Estimated by a model fitted to DFT

{"formula": "cassiterite (SnO2)", "case": "single Fe interstitial and a single Cl interstitial on neighbouring sites", "xc": "estimated HSE06", "binding energy with the Fermi level at the valence band's top [eV]": -1.16}
{"formula": "CaF2", "sg": "Fm-3m", "case": "first-neighbour pair formed by La occupying one Ca site and the Hf_Ca substitutional defect", "xc": "estimated HSE06", "binding energy of the neutral pair [eV]": 0.72}
{"formula": "3C-SiC", "case": "Co_Si-Li_i pair", "xc": "surrogate HSE06", "binding energy for Co_Si(+1) + Li_i(+1) → Co_Si–Li_i(+2) [eV]": -0.15}
{"formula": "α-quartz SiO2", "case": "nearest-neighbour pair of interstitial Si and a single C atom replacing Si", "xc": "ML-estimated HSE06", "defect-pair binding energy for C_Si(0) + Si_i(0) → C_Si–Si_i(0) [eV]": 2.94}
{"formula": "w-AlN", "case": "single Y atom replacing Al paired with Mn at an interstitial site at nearest-neighbour distance", "xc": "ML-HSE06", "association energy for Y_Al(0) + Mn_i(+4) → Y_Al–Mn_i(+4) [eV]": 0.2}
{"formula": "rutile GeO2", "case": "complex of nitrogen at an oxygen site and tungsten replacing a germanium atom", "xc": "estimated HSE06", "binding energy of the complex formed via N_O(-1) + W_Ge(+2) → N_O–W_Ge(+1) [eV]": 1.84}
{"formula": "hexagonal La2O3", "sg": "P-3m1", "case": "carbon substituting for lanthanum next to substitutional chlorine on the oxygen sublattice", "xc": "ML-predicted HSE06", "pair binding energy at total charge +4 [eV]": 1.32}
{"formula": "InGaZnO4", "sg": "P2/m", "case": "La on Ga's site next to Li on Zn's site, an ordered alloy", "xc": "ML-estimated HSE06", "binding energy evaluated at mid-gap [eV]": 0.15}
{"formula": "corundum (Al2O3)", "case": "Ca on Al's site next to interstitial Mn", "xc": "estimated HSE06", "binding energy when E_F lies at mid-gap [eV]": 0.71}
{"formula": "monoclinic HfO2", "case": "nearest-neighbor pair of interstitial Ni and Cu replacing a Hf atom", "xc": "estimated HSE06", "binding energy (attraction positive) for Cu_Hf(-2) + Ni_i(+1) → Cu_Hf–Ni_i(-1) [eV]": 2.15}
{"formula": "bixbyite In2O3", "sg": "Ia-3", "case": "boron replacing an indium atom next to a selenium atom occupying an oxygen site", "xc": "ML-estimated HSE06", "neutral binding energy [eV]": 1.11}
{"formula": "rhombohedral perovskite LaAlO3", "case": "1NN complex of the Ti-on-Al substitution with substitutional Ta on the Al site", "xc": "ML-estimated HSE06", "charge-neutral pair binding energy [eV]": 0.32}